# Learned estimates of DFT results (not first-principles results)

We ran ML-DFT-HSE06 on a (110)-oriented surface of CaScO(AsO₄) (space group C2/c, monoclinic) (from the bulk band edges) and found that its ionization potential (IP) is 8.16 eV.
When KSnVO₅ (401̄) (space group C2/c, monoclinic) (from the bulk band edges) is calculated with ML-DFT-HSE06, the ionization potential (IP) is 8.15 eV.
When Ca₃InP₃ (110) (space group Pnma, orthorhombic) (from the bulk band edges) is calculated with ML-DFT-HSE06, the ionization potential (IP) is 3.70 eV.
We ran ML-DFT-r2SCAN on AlIn₄HgP₇ (0001) (space group P31m, trigonal) (from the bulk band edges) and found that its ionization potential (IP) is 5.16 eV.